Surrogate-model predictions

crystal; theory; work of separation [J/m²]
Pm-3m FeCo(110)/Pm-3m Cu3Au(100) interface; ML-r2SCAN+rVV10; 3.62